Q: What does ML-r2SCAN+rVV10 give for tetragonal La2ZnAsIrPt2Rh2 in I-4m2?
A: The shear modulus is 46.7 GPa.

Q: What does an ML model of a dielectric-dependent hybrid + spin-orbit coupling give for the Y0.5Bi0.5Al0.25In0.75O3/YScO3 heterojunction on SrGeO3(001) (remark: this method failed a lab check)?
A: The hole barrier from the first layer into the second is 1.00 eV.

Task: estimate the ML-r2SCAN result for CaY2F8 in C2/m.
Answer: electronic permittivity 2.36

Task: estimate the ML-r2SCAN+rVV10 with HSE06 band edges result for monolayer PbI2 contacted by Au(100) (remark: this method failed a lab check).
Answer: electron barrier 0.24 eV

Q: What does ML-r2SCAN+rVV10 give for trigonal Rb4Y3Sb3Se8(11-20) surface in P-3m1?
A: The surface energy is 0.58 J/m².

Task: estimate the ML-r2SCAN+rVV10 result for a film of cubic Mo(110) on orthorhombic RuAs2(010) (remark: this method failed a lab check).
Answer: work of separation 3.19 J/m²

Task: estimate the ML-r2SCAN+rVV10 result for triclinic V3SbO10 in P1.
Answer: energy of formation -2.23 eV per atom

Q: What does ML-r2SCAN+rVV10 give for the (110) surface of NiTe2 in Cmce?
A: The work function is 4.86 eV.

Task: estimate the ML-r2SCAN+rVV10 result for Pb(111) deposited on NaCl(001) (remark: this method failed a lab check).
Answer: work of separation 0.24 J/m²

Task: estimate the ML-r2SCAN+rVV10 result for a film of cubic LuIr2(111) on cubic ZnS(110) (remark: this method failed a lab check).
Answer: work of separation 2.10 J/m²

Q: What does ML-r2SCAN give for rhombohedral Ba2ScSeO6 in R-3?
A: The energy of formation is -2.56 eV per atom.

Task: estimate the ML-r2SCAN result for the (100) surface of ZnAl2Se2S2 in C2 (from the bulk band edges).
Answer: ionization potential 7.27 eV

Task: estimate the ML-r2SCAN result for the (02-3) surface of Ba8YEr7O24 in P-1.
Answer: surface energy 0.97 J/m²

Q: What does ML-r2SCAN+rVV10 give for monolayer SnS contacted by TiN(110)?
A: The unrelaxed work of separation is 3.32 J/m².

Task: estimate the ML-HSE06 result for amorphous Sb20Ga16Ge8S25Se31 (remark: a learned potential made the glass).
Answer: estimated gap without tail states 2.10 eV

Task: estimate the ML-HSE06 result for monoclinic Er2ZnTe4 in C2/m.
Answer: electronic permittivity 8.0

Q: What does ML-r2SCAN with HSE06 band edges give for the Y3Au2/3C-SiC(110) interface (remark: this method failed a lab check)?
A: The electron barrier is 0.62 eV.

Q: What does ML-r2SCAN+rVV10 give for Rb5Na4Ag6Br15 in Pm?
A: The hole mass is 1.20 m_e.

Q: What does an ML model of a learned potential give for amorphous Si40Ta34Al26 oxide?
A: The density is 4.02 g/cm³.

Task: estimate the ML-HSE06 result for triclinic Fr2RbTlF6 in P-1.
Answer: estimated band gap 5.41 eV

Task: estimate the ML-r2SCAN result for ReFeNi2 in P-1.
Answer: plasma frequency 3.08 eV

Q: What does ML-r2SCAN give for tetragonal BaNi2P4(1 0 0) surface?
A: The work function is 3.83 eV.

Task: estimate the ML-r2SCAN result for orthorhombic Cs2Mg2FeI8 in Pbam.
Answer: static permittivity 8.8

Task: estimate the ML-r2SCAN result for tetragonal AuCoIrZn in I-4m2.
Answer: shear modulus 56 GPa

Task: estimate the ML-RPBE result for the (0001) surface of Yb2Co15Ga2 in R-3m.
Answer: adsorption energy of N by RPBE -0.58 eV

Task: estimate the ML-r2SCAN+U result for rhombohedral CuFeTi(PO4)3 in R3c (remark: without LO-TO splitting).
Answer: top optical phonon 1209 cm⁻¹

Task: estimate the ML-r2SCAN with HSE06 band edges result for the Ni2In/ZnTe(001) interface (remark: this method failed a lab check).
Answer: electron barrier 1.19 eV

Q: What does ML-r2SCAN+rVV10 give for monolayer Bi2Te3 contacted by Cd(0001)?
A: The unrelaxed work of separation is 0.47 J/m².

Q: What does ML-r2SCAN give for monoclinic C3H9NOSi in P21/c (300 K)?
A: The isotopically pure lattice thermal conductivity is 1.60 W/(m K).

Task: estimate the ML-r2SCAN result for ErNbO4 in C2/c.
Answer: static permittivity 19.8

Q: What does ML-r2SCAN+rVV10 give for triclinic BaCu2GeSe3Te in P1?
A: The bulk modulus is 36.5 GPa.

Q: What does ML-r2SCAN+rVV10 give for Mo(110) on Ni2Si(210) (Co2Si structure) (remark: this method failed a lab check)?
A: The work of separation is 4.59 J/m².